* ZrSi(010) (Cmcm) on Nb<sub>2</sub>O<sub>5</sub>(100) (C2/c): ML-r²SCAN+rVV10 (remark: this method failed a lab check) W<sub>sep</sub> 1.5 J/m^2